Calculated results with some random noise added

According to approximate HSE06, a single Li interstitial adjacent to the Ga_As substitutional defect in cubic GaAs has a binding energy (positive if they attract) (between neutral defects) of 1.56 eV. At the approximate HSE06 level, the Cu_i defect as a nearest neighbour of Ca substituting for Hf in monoclinic HfO2 shows a charge-conserving binding energy for Ca_Hf(-2) + Cu_i(-1) → Ca_Hf–Cu_i(-3) of 0.19 eV. At the approximate HSE06 level, carbon substituting for oxygen beside aluminum on the hafnium site in HfZrO4 (Pc) (an ordered alloy) shows a binding energy (positive if they attract) (Fermi level at the conduction band's bottom) of -0.47 eV. At the approximate HSE06 level, a vacancy of Cu next to a vacancy of O in cuprite Cu2O shows a complex binding energy, v_Cu(-1) + v_O(0) → v_Cu–v_O(-1) of -0.27 eV. At the approximate HSE06 level, the nearest-neighbour pair of one As atom in place of a host Si atom and one B atom in place of a host Si atom in 4H-SiC shows a binding energy in the neutral charge state of 3.48 eV. According to approximate HSE06, the first-neighbour pair formed by the Zn_In substitutional defect and Zr occupying one In site in bixbyite In2O3 has a neutral binding energy of 2.46 eV. According to approximate HSE06, Cl on Te's site next to Na on Cd's site in sphalerite-type CdTe has a binding energy in the neutral charge state of 2.36 eV. According to approximate HSE06, the Ca_Ga-Cl_O complex in monoclinic Ga2O3 has a binding energy (positive if they attract) (Fermi level at the conduction band's bottom) of 0.55 eV. According to approximate HSE06, the 1NN complex of substitutional Sc on the Ga site with Zn on the Ga sublattice in wurtzite GaN has a binding energy (positive if they attract) (Sc_Ga(0) + Zn_Ga(0) → Sc_Ga–Zn_Ga(0)) of 0.07 eV. According to approximate HSE06, silicon replacing a boron atom paired with silicon on the boron site in BN (F-43m) has a binding energy (positive if they attract) (Si_B(+1) + Si_B(+1) → Si_B–Si_B(+2)) of -0.55 eV. According to approximate HSE06, C in place of one Si atom paired with a vacancy on the Si site in α-quartz SiO2 (remark: C_Si–v_Si(0) may not be converged; C_Si–v_Si can rearrange into a lower defect) has a binding energy, neutral complex from neutral partners of 0.66 eV. According to approximate HSE06, Nb occupying one Ti site in the first coordination shell of one Mg atom in place of a host Ti atom in rutile TiO2 (remark: sensitive to the host's soft mode) has a binding energy (positive if they attract) (between neutral defects) of 2.17 eV. According to approximate HSE06, Si on Ga's site next to Sn on In's site in CuAu-I ordered InGaAs2 (an ordered alloy) has a binding energy when E_F lies at the valence band's top of -0.41 eV. At the approximate HSE06 level, a single H interstitial in the first coordination shell of one Na atom in place of a host Sn atom in litharge-type SnO shows a binding energy associated with Na_Sn(-1) + H_i(+1) → Na_Sn–H_i(0) of 0.15 eV. According to approximate HSE06, one O atom in place of a host P atom adjacent to one Te atom in place of a host P atom in zinc-blende GaP (F-43m) has an energy released by the reaction O_P(+1) + Te_P(+1) → O_P–Te_P(+2) of -0.19 eV. At the approximate HSE06 level, Hf at a La site next to an extra, interstitial H atom in hexagonal La2O3 shows a charge-conserving binding energy for Hf_La(+1) + H_i(+1) → Hf_La–H_i(+2) of 0.28 eV. According to approximate HSE06, the As_C-As_C complex in C (Fd-3m) (remark: As_C–As_C(-1) has rearranged away from the named sites; the host may rearrange around As_C–As_C(-1); As_C–As_C(-1) may not be converged) has a complex binding energy with E_F at the conduction band's bottom of 1.44 eV. According to approximate HSE06, N at a site normally held by O and N substituting for O side by side in α-Al2O3 has a binding energy of the neutral pair of 0.46 eV. According to approximate HSE06, N on O's site next to Sr on Zr's site in monoclinic ZrO2 (P21/c) (remark: N_O–Sr_Zr(+5) may not be converged; the host may rearrange around Sr_Zr(0)) has an energy lowering upon pairing, N_O(+5) + Sr_Zr(0) → N_O–Sr_Zr(+5) of 0.68 eV. According to approximate HSE06, the 1NN complex of the C-on-N substitution with H at an interstitial site in wurtzite AlN has a binding energy of the neutral pair of 4.74 eV. According to approximate HSE06, a vacancy on the Hf site paired with an extra, interstitial H atom in zircon-type HfSiO4 has a binding energy (positive if they attract) (v_Hf(-2) + H_i(+1) → v_Hf–H_i(-1)) of 2.68 eV. At the approximate HSE06 level, the first-neighbour pair formed by the Li_Mg substitutional defect and the Ga_Mg substitutional defect in rock-salt MgO shows a Fermi-level-dependent binding energy at mid-gap of 0.43 eV. At the approximate HSE06 level, the 1NN complex of the Si-on-N substitution with interstitial O in beta-Si3N4 (remark: Si_N–O_i(+3) can rearrange into a lower defect; the host may rearrange around Si_N–O_i(+3); Si_N–O_i can rearrange into a lower defect) shows a complex binding energy, Si_N(+2) + O_i(+1) → Si_N–O_i(+3) of 4.06 eV.